A fitted model's guesses:

At the ML-r²SCAN+rVV10 and r²SCAN level, monoclinic GaHoSe2 in Cm shows a size of hydrostatic d of 2.45 pC/N. According to ML-r²SCAN+U and HSE06, orthorhombic SbGaO3 in Pnma has a refractive index of 2.25. At the ML-r²SCAN + SOC level, Ba13Sn8Ge6P22 in I-42m shows a valence spin splitting coefficient α of 0.0812 eV Å. According to ML-r²SCAN+rVV10, cubic C(111) on a rhombohedral Al2O3(11-23) substrate has an interface dipole of 0.99 eV. According to ML-r²SCAN+rVV10 shifted to the HSE06 gap, rhombohedral AcI2F in R3m has an estimated onset above band gap of 0.215 eV. At the ML-DFT-r2SCAN level, MgNiCo2C in P4/mmm shows an absorption of a small sphere in water (400 to 700 nm) of 20.7 μm²/μm³. According to ML-r²SCAN+rVV10, GeCl2 in Pnna has a bulk over shear modulus of 1.67. According to ML-r²SCAN+rVV10 with HSE06 band edges, a TaS3(10-1)/GeSb2Te4(0001) Schottky contact (remark: this method failed a lab check) has a hole barrier of -0.01 eV. According to ML-DFT-r2SCAN, cubic RuZnBa in P213 has an absorption of a small sphere in water (700 to 1350 nm) of 4.87 μm²/μm³. At the ML-r²SCAN+rVV10 with HSE06 band edges level, an YH2(111)/cubic HfO2(111) Schottky contact (remark: this method failed a lab check) shows a hole barrier of 4.65 eV. At the ML-DFT-r2SCAN level, orthorhombic platinum sesquioxide in Cmmm shows an absorption of a small sphere in water (400 to 700 nm) of 14.2 μm²/μm³. According to ML-r²SCAN+rVV10, monoclinic Mn2Po2ICl in Cm has a distance to the next conduction band of 0.57 eV.